Q: What does ML-r2SCAN give for the Be3Mo/ZrO2 interface, interfacial oxygen 4.5 nm⁻² (remark: a learned potential made the glass; this method failed a lab check)?
A: The effective work function is 3.82 eV.

Q: What does ML-r2SCAN with HSE06 band edges give for Mo2B on InAs(001) (remark: this method failed a lab check)?
A: The electron barrier is -0.36 eV.